orthorhombic Fe3Sb6Se8S4 (Pmmm) | ML-DFT (r2SCAN) | interband ε2 (0.75 eV): 7
trigonal HfTi2Mn3Ni3C6 (P-3c1) | ML-DFT (r2SCAN) | interband ε2 (0.75 eV): 37